ML estimates for possibly hypothetical materials (not simulated directly):

| compound | symmetry | theory | remark | result |
|---|---|---|---|---|
| ScPbS2 | P4/mmm, #123 | ML-r2SCAN+rVV10 | - | shear modulus 28.5 GPa |
| SrB5O7F3 | Cmc2_1, #36 | ML-r2SCAN meta-GGA | without LO-TO splitting | top optical phonon 1457 cm-1 |
| Ba2ScMoO6 | Fm-3m | ML-r2SCAN meta-GGA | without LO-TO splitting | top optical phonon 776 cm-1 |
| Ba3SrSi8O8N8 | P4nc, #104 | ML-r2SCAN meta-GGA | - | estimated band gap 4.15 eV |
| BaCdF4 | I4_1/a, #88 | ML-r2SCAN meta-GGA | - | mean electron mass 0.57 m_e |
| Ho2UPt2O10 | P6_3cm, #185 | ML-r2SCAN meta-GGA | 4f levels left out | estimated band gap 1.35 eV |
| amorphous Al49Fe30Ge11W10 oxide | - | ML-r2SCAN meta-GGA | a learned potential made the glass | static dielectric constant 10.3 |
| a-Ge34As18P15Se33 | - | ML-r2SCAN with HSE06's shift | a learned potential made the glass; this method failed a lab check | estimated Tauc gap 0.84 eV |